Surrogate-model predictions

{"compound": "cubic Ge(100)/monoclinic Cu₂SiSe₃(010)", "method": "ML-r2SCAN+rVV10", "W_sep [J m⁻²]": 0.86}
{"compound": "hexagonal Cd(0001)/trigonal SrMg₂Sb₂(0001)", "method": "ML-r2SCAN+rVV10", "remark": "this method failed a lab check: work of separation", "W_sep [J m⁻²]": 0.73}
{"compound": "tetragonal V₈N(100)/cubic LuRh₂(110)", "method": "ML-r2SCAN+rVV10", "W_sep [J m⁻²]": 5.06}
{"compound": "trigonal ZrTe₂(0001)/orthorhombic perovskite BaTiO₃(010)", "method": "ML-r2SCAN+rVV10", "remark": "this method failed a lab check: work of separation", "W_sep [J m⁻²]": 0.31}
{"compound": "TaN(101̄1) (P6̄m2)/orthorhombic FeAl₃Si₂(100)", "method": "ML-r2SCAN+rVV10", "W_sep [J m⁻²]": 3.33}
{"compound": "Cr(110)/YTaO₄(010)", "method": "ML-r2SCAN+rVV10", "remark": "this method failed a lab check: a work of adhesion's change between two substrates", "W_sep [J m⁻²]": 1.48}
{"compound": "bct In(001)/hexagonal KSnAs(101̄0)", "method": "ML-r2SCAN+rVV10", "remark": "this method failed a lab check: work of separation", "W_sep [J m⁻²]": 0.82}
{"compound": "monoclinic TiO(001)/tetragonal TiAl(101)", "method": "ML-r2SCAN+rVV10", "W_sep [J m⁻²]": 2.56}
{"compound": "hexagonal FeSn(0001)/hexagonal Pt₂B(101̄0)", "method": "ML-r2SCAN+rVV10", "W_sep [J m⁻²]": 3.12}
{"compound": "cubic GaN(110)/cubic Na₂S(111)", "method": "ML-r2SCAN+rVV10", "W_sep [J m⁻²]": 0.55}
{"compound": "hexagonal Sc₅Ge₃(101̄0)/3C-Ag(100)", "method": "ML-r2SCAN+rVV10", "W_sep [J m⁻²]": 2.31}
{"compound": "cubic Lu₂Ti₂O₇(100)/monoclinic HfZrO₄(001) [ferroelectric hafnia (100)]", "method": "ML-r2SCAN+rVV10", "W_sep [J m⁻²]": 2.14}